Neural-network predictions for known or invented materials

- trigonal Si₃N₄(10-10) deposited on CaPtF₆(11-20), lattice match 2: ML-r2SCAN+rVV10 potential step due to the interface dipole -0.1 eV
- Fe₄Ir₃Al (Immm): ML-r2SCAN ħω_p (max) 4.6 eV
- ScFe2Al (Fm-3m): ML-r2SCAN vibrational Helmholtz energy A_vib at 50 K 37 meV/atom
- GdSr₂Pt₄ (Immm): ML-r2SCAN elastic stiffness C12 73 GPa